CaPdMgIn (P-3m1) was studied in ML-r2SCAN, where its density ρ equals 5.10 g/cm3.